Learned estimates of DFT results for known or invented materials (not first-principles results):

Compound, Space group, Functional, Remark, dE_g/dP [meV/GPa]
rhombohedral Ba3SrIrO6, R-3c, ML-DFT-r2SCAN, -, -10
orthorhombic RaPr2O4, Cmcm, ML-DFT-r2SCAN, 4f levels left out, -21
triclinic BeIn2Se2S2, P1, ML-r2SCAN+rVV10, -, 37
rhombohedral Sr3La4O9, R3, ML-DFT-r2SCAN, -, 22
cubic Ca8Sb4Se, F-43m, ML-DFT-r2SCAN, -, -12
perovskite lanthanum rhodate, -, ML-DFT-r2SCAN, -, 5
triclinic LiFeB2O5, P-1, ML-r2SCAN+U, -, 11
ReTi2(PO4)3, P3m1, ML-r2SCAN+U, -, 8
orthorhombic vanadium(V) oxyfluoride, P2_12_12_1, ML-DFT-r2SCAN, -, -28
Mg2Pt3O8, R-3m, ML-DFT-r2SCAN, -, 5
W2Si3O12, P1, ML-DFT-r2SCAN, -, 22
C8H6N2O4, C2221, ML-r2SCAN+rVV10, -, -129
Cu(SCN)2, C2/m, ML-r2SCAN+rVV10, -, -51
Ba2SrSi6O12N2, P-3, ML-DFT-r2SCAN, -, 49
orthorhombic FeGeF7, Pnna, ML-r2SCAN+U+rVV10, -, 2
tetragonal SrInCoO4, I4mm, ML-r2SCAN+U, -, 10
hexagonal Na2Ra6Mn2Ru2O17, P6_3/mmc, ML-r2SCAN+U, -, -9
rhombohedral SrBa3(CO3)4, R32, ML-DFT-r2SCAN, -, 42
monoclinic Rb2Si2S5, C2/c, ML-r2SCAN+rVV10, -, -11
triclinic MnC12N4H8Se2Cl2, P-1, ML-r2SCAN+rVV10, -, -87
monoclinic Bi3(Se2O5)(SeO3)3Cl, P2_1, ML-DFT-r2SCAN, -, -12
monoclinic TmTa3O9, C2/m, ML-r2SCAN+U, 4f levels left out, 12
tetragonal Rb3Sn2Cl7, I4/mmm, ML-r2SCAN+rVV10, -, -115
trigonal Bi6Ga2SiSe14, P3, ML-r2SCAN+rVV10, -, -61
Hf2Mg6TiO12, P4/nmm, ML-DFT-r2SCAN, -, 6
ZnCrAg8Br4Cl8, P21/m, ML-DFT-r2SCAN, -, -27
monoclinic Sr5Ge8O21, C2/c, ML-DFT-r2SCAN, -, 54
tetragonal Li3Ni2F7, I4/mmm, ML-r2SCAN+U, -, 7
SrSc3(NbO4)3, Imma, ML-r2SCAN+U, -, -6
Mg3Co3(AsO4)4, P-1, ML-r2SCAN+U, -, 12
trigonal FeNbO2F4, P-3, ML-r2SCAN+U+rVV10, -, 7
Sc2Ni2O5, C2/m, ML-DFT-r2SCAN, -, -2